Machine-learning estimates, not calculations

{"formula": "film of Cr(110) on pseudobrookite-structured Ta3N5(110)", "xc": "surrogate r2SCAN+rVV10", "remark": "this method failed its lab check", "interfacial work of separation [J m⁻²]": 2.7}
{"formula": "W5Si3(110) on a Nb3S4(10-10) substrate", "xc": "surrogate r2SCAN+rVV10", "interfacial work of separation [J m⁻²]": 2.1}
{"formula": "Mo3Ga(110) on a hexagonal NbN(10-10) substrate", "xc": "surrogate r2SCAN+rVV10", "interfacial work of separation [J m⁻²]": 3.5}
{"formula": "Au(110) on a hexagonal CdS(0001)A substrate", "xc": "surrogate r2SCAN+rVV10", "remark": "this method failed a lab check: work of separation", "interfacial work of separation [J m⁻²]": 1.3}
{"formula": "ScSi(010) on a Ta(111) substrate", "xc": "surrogate r2SCAN+rVV10", "interfacial work of separation [J m⁻²]": 3.4}
{"formula": "P6422 TaSi2(0001) on P-3m1 Ag2F(10-10)", "xc": "surrogate r2SCAN+rVV10", "interfacial work of separation [J m⁻²]": 2.3}
{"formula": "Cu3Au(100) on a LaOCl(001) substrate", "xc": "surrogate r2SCAN+rVV10", "remark": "this method failed a lab check: work of separation", "interfacial work of separation [J m⁻²]": 0.5}
{"formula": "NiSi(011) on an ε-GaSe(0001) substrate", "xc": "surrogate r2SCAN+rVV10", "remark": "this method failed a lab check: work of separation", "interfacial work of separation [J m⁻²]": 0.4}